Estimated by a model fitted to DFT

Mo2GaC(10-12) on top of hafnium nitride (100) by surrogate r2SCAN+rVV10 → ideal work of separation 2.69 J/m^2
copper(II) sulfide (0001) on top of gallium phosphide (110) by surrogate r2SCAN+rVV10 (remark: this method failed a lab check: work of separation) → ideal work of separation 0.74 J/m^2
Pd20Te7(01-12) on top of cobalt monoboride (110) by surrogate r2SCAN+rVV10 → ideal work of separation 3.3 J/m^2
Pnma Ru2Si(100) on F-43m GaAs(110) by surrogate r2SCAN+rVV10 (remark: this method failed a lab check: work of separation) → ideal work of separation 2.94 J/m^2
scandium diboride (11-20) on top of LaCuO3(01-12) by surrogate r2SCAN+rVV10 → ideal work of separation 6.47 J/m^2
P6/mmm SrPd5(0001) on I4/mmm Ca4As2O(001) by surrogate r2SCAN+rVV10 (remark: this method failed a lab check: work of separation) → ideal work of separation 2.25 J/m^2
erbium(10-10) on top of pentamolybdenum trisilicide (101) by surrogate r2SCAN+rVV10 → ideal work of separation 3.5 J/m^2
P21/c La2SiO5(100) on P42/nmc HfO2(001) by surrogate r2SCAN+rVV10 → ideal work of separation 1.56 J/m^2
thallium(0001)/Ti-ended calcium titanate (010) interface by surrogate r2SCAN+rVV10 (remark: this method failed a lab check: a work of adhesion's change between two substrates) → ideal work of separation 0.58 J/m^2
zirconium dihydride (112) on top of copper(II) sulfide (0001) by surrogate r2SCAN+rVV10 → ideal work of separation 2.5 J/m^2
P63/mmc Hf(0001) on Pnma CaSnO3(010) by surrogate r2SCAN+rVV10 (remark: this method failed a lab check: work of separation) → ideal work of separation 4.66 J/m^2
P63/mmc BaAgSb(10-10) on Cmc21 K2S3(100) by surrogate r2SCAN+rVV10 → ideal work of separation 0.77 J/m^2
AlTi4N3(0001) on top of RbHoS2(0001) by surrogate r2SCAN+rVV10 (remark: this method failed a lab check: work of separation) → ideal work of separation 0.39 J/m^2
P4/mbm Hf3Si2(100) on I4/m Nb5Te4(110) by surrogate r2SCAN+rVV10 → ideal work of separation 2.53 J/m^2
AlInP2(001) [zincblende (100)] on top of Na3AgO2(001) by surrogate r2SCAN+rVV10 → ideal work of separation 1.36 J/m^2
NiSi3P4(102) on top of zirconium trisulfide (001) by surrogate r2SCAN+rVV10 → ideal work of separation 0.26 J/m^2